Estimated by a model fitted to DFT

- α-Al2O3, Zn replacing an Al atom beside As on the O site: ML-predicted HSE06 (remark: shallow levels aren't counted) +3/+2 charge-state transition energy above the VBM 1.38 eV
- monoclinic HfO2, first-neighbour pair formed by the V_Hf defect and B substituting for Hf: ML-estimated HSE06 (remark: shallow levels aren't counted) transition level above valence band (-3/-5) 2.39 eV
- monoclinic ZrO2, Ga at a Zr site next to substitutional Sn on the Zr sublattice: ML-HSE06 (remark: shallow levels aren't counted) location of ε(0/-1) above the valence band edge 0.8 eV
- rutile TiO2, Br_O-Sb_Ti complex: ML-predicted HSE06 complex binding energy for total charge +5 -0.36 eV
- zinc-blende InP, Ga_In-Mo_In complex: ML-HSE06 association energy for Ga_In(0) + Mo_In(+2) → Ga_In–Mo_In(+2) -0.02 eV
- bixbyite Sc2O3, complex of substitutional Sn on the Sc sublattice and a Ni interstitial: estimated HSE06 (remark: shallow levels aren't counted) charge transition level (+3/+2) below the conduction band minimum 3.75 eV
- h-BN (space group P63/mmc), nearest-neighbor pair of a F interstitial and Sn substituting for B: estimated HSE06 neutral-state association energy 4.98 eV
- zinc-blende SiGe, complex of the Si vacancy and a C interstitial, an ordered alloy: estimated HSE06 neutral complex dissociation energy 2.43 eV
- C-type Y2O3, Ni at an interstitial site and Ga substituting for Y on neighbouring sites: ML-estimated HSE06 binding energy (positive if they attract) (Ga_Y(0) + Ni_i(+2) → Ga_Y–Ni_i(+2)) 0.89 eV
- GeO2, Cr interstitial in charge state 0, α-quartz: ML-predicted r2SCAN activation energy for migration 0.99 eV
- quartz (SiO2) (space group P3221), 1NN complex of substitutional F on the O site with the Y-on-Si substitution: estimated HSE06 energy released by the reaction F_O(+1) + Y_Si(-1) → F_O–Y_Si(0) 2.81 eV
- 4H-SiC, Pt_C substitutional defect paired with a single Zn atom replacing Si at nearest-neighbour distance: surrogate HSE06 (remark: shallow levels aren't counted) +3/+2 thermodynamic level (from VBM) 0.16 eV
- tungstenite (WS2) (space group P63/mmc), complex of Cd at a W site and substitutional N on the S sublattice: ML-HSE06 binding energy of the neutral pair 0.42 eV
- zinc-blende GaAs, vacancy of As next to interstitial Mn: surrogate HSE06 (remark: shallow levels aren't counted) position of the +1/0 level above the VBM 0.58 eV
- crystalline InGaZnO4, with Ga and Zn ordered in rows, nearest-neighbor pair of an O vacancy and an As_O substitution: estimated HSE06 charge-conserving binding energy for As_O(+5) + v_O(+2) → As_O–v_O(+7) -1.81 eV
- orthorhombic Si2N2O, sulfur replacing a nitrogen atom beside chlorine at an oxygen site: estimated HSE06 pair binding energy at total charge +2 -0.52 eV
- cubic diamond (C), B on C's site next to interstitial Cu: estimated HSE06 (remark: shallow levels aren't counted) ε(0/-1) referenced to the valence band edge 4.76 eV
- beta-Si3N4, C on N's site next to C on N's site: ML-HSE06 association energy for C_N(0) + C_N(+1) → C_N–C_N(+1) 0.71 eV
- CuAu-type InGaAs2, Sn on In's site next to interstitial Be, an ordered alloy: surrogate HSE06 binding energy (positive if they attract) (Fermi level at mid-gap) -0.75 eV
- α-SnO (space group P4/nmm), Cl on O's site next to Ga on O's site: ML-HSE06 complex binding energy with E_F at the valence band's top -0.28 eV
- CaF2 (space group Fm-3m), interstitial Ga [-1], fluorite-type: surrogate HSE06 rate-limiting migration barrier 0.74 eV
- bixbyite In2O3, nearest-neighbor pair of interstitial iron and strontium at an indium site: surrogate HSE06 (remark: shallow levels aren't counted) energy of the +1/0 transition above the valence band top 2.3 eV
- Ga2O3 (space group C2/m, monoclinic), vanadium hopping between interstitial positions, β-phase, singly positive: ML-estimated HSE06 migration barrier 0.74 eV
- zinc-blende CdTe, Pd_int in charge state 0: ML-r2SCAN migration energy 0.41 eV
- diamond cubic Si (space group Fd-3m), vanadium interstitial paired with tellurium on a lattice site: estimated HSE06 (remark: shallow levels aren't counted) trap level Et − Ev (+/0) 1.05 eV
- hexagonal La2O3 (space group P-3m1), complex of Li on the La site and an extra, interstitial C atom: ML-estimated HSE06 association energy for Li_La(-2) + C_i(+4) → Li_La–C_i(+2) 2.95 eV
- HfZrO4 (space group Pc), iodine at an oxygen site paired with a strontium atom occupying a hafnium site, an ordered alloy: ML-HSE06 (remark: shallow levels aren't counted) CBM-referenced depth of ε(-1/-3) 0.5 eV
- wurtzite ZnO, Zn at an interstitial site in the first coordination shell of a single Y atom replacing Zn: ML-estimated HSE06 binding energy (positive if they attract) (between neutral defects) -0.24 eV
- w-AlN, interstitial Be next to interstitial N: estimated HSE06 (remark: shallow levels aren't counted) ε(+2/+1) − E_V 0.86 eV
- rhombohedral LaAlO3, Fe atom occupying a La site next to Sc substituting for La: surrogate HSE06 binding energy (positive if they attract) (Fe_La(-2) + Sc_La(0) → Fe_La–Sc_La(-2)) 0.12 eV
- zircon-type HfSiO4, Ga_Hf-Y_Si pair: ML-predicted HSE06 (remark: shallow levels aren't counted) ε(-1/-2) above the valence band maximum 1.9 eV
- SnO2, diffusing S interstitials, q = 0, rutile: ML-predicted HSE06 migration energy 0.75 eV